Surrogate-model predictions for real and hypothetical materials:

monoclinic Ra9Zr3Sc4Sb9N5 [No. 14], temperature: 300 | ML-r²SCAN | mean lattice thermal conductivity with one isotope of each element at 300 K by the Boltzmann equation in r2SCAN 1.0 W/(m K)
Ba2CdO2I2 [C2/m] | ML-r2SCAN+rVV10 | predicted band gap 3.7 eV
Er3Si5 on InGaAs2(001) | ML-r²SCAN | interface energy 0.0 J/m²
P21/c As2Se3(010) on C2/m As2Te3(100) | ML-r2SCAN+rVV10 with HSE06 band edges | valence offset (film less substrate) -0.7 eV
P42/mnm MgF2(100) on P4/nmm Bi2OS2(001) | ML-r2SCAN+rVV10 with HSE06 band edges | valence offset (film less substrate) -5.6 eV
single-layer SnSe in contact with Sn (100) | ML-r2SCAN+rVV10 | unrelaxed work of separation 0.6 J/m²
ZrAl2Si [I4/mmm] | ML-r²SCAN | energy of formation -0.5 eV per atom
cubic SrEu2Cu3Mo6O18(310) slab [No. 197] | ML-r²SCAN | surface energy 1.2 J/m²
Al3Sc (111) on a fluorite-type CdF2 (111) substrate | ML-r2SCAN+rVV10 with HSE06 band edges | electron barrier 0.1 eV
amorphous Mg45Al28Si16Ti11 oxide | an ML model of a learned potential | density 2.9 g/cm³
K2BaZnSnHgTe6 [R3] | ML-r2SCAN+rVV10 | hole mass 1.0 m_e
tetragonal Ni6AuGa [No. 123] | ML-r²SCAN | shear modulus 75 GPa
P-4m2 InGaSb2(112) [zincblende (110)] on P42/ncm AuBr(001) | ML-r2SCAN+rVV10 with HSE06 band edges | valence offset (film less substrate) 1.4 eV
monoclinic Li2MnIrO6(001) slab [No. 5], from the bulk band edges | ML-HSE | ionization potential 6.4 eV
YNiSb (110) (F-43m) on Ni2SnO4 (100) (Imma) [spinel (110)], coincidence cell 2 | ML-r2SCAN+rVV10 (remark: this method failed a lab check) | work of separation 2.3 J/m²
crystalline Tc3Al on amorphous Al2O3 | ML-r²SCAN (remark: a learned potential made the glass) | unrelaxed work of separation 1.8 J/m²
cubic zinc monosulfide (ZnS) [No. 216], lithium dopant on a zinc site | ML-r2SCAN with HSE06 band edges (remark: further charges may be stable) | transition level above valence band (0/-1) 0.3 eV
triclinic Ga7Al24HfN32(001) slab [No. 1] | ML-r²SCAN | surface energy 1.9 J/m²
hexagonal Hf6CoBi2 [No. 189] | ML-r²SCAN | predicted band gap 0.0 eV
tetragonal Sr4Os3CrO12 [No. 88] | ML-r²SCAN | energy of formation -2.2 eV per atom
TiCu/Ga2AsP (001) contact | ML-r2SCAN with HSE06 band edges (remark: this method failed a lab check) | electron barrier 0.9 eV
glassy aluminum magnesium lanthanum silicon oxide (Mg/(Al+Mg+La+Si) = 0.28, La/(Al+Mg+La+Si) = 0.15, Si/(Al+Mg+La+Si) = 0.04) | ML-r²SCAN (remark: a learned potential made the glass) | formation energy -3.2 eV/atom
monoclinic Rb6Si2O7 [No. 14], aluminum dopant on a silicon site | ML-HSE (remark: further charges may be stable) | transition level above valence band (0/-1) 1.5 eV
glassy AsSbTe (atomic ratio As:Sb:Te = 30:20:50) | ML-r2SCAN+rVV10 (remark: a learned potential made the glass) | formation energy 0.1 eV/atom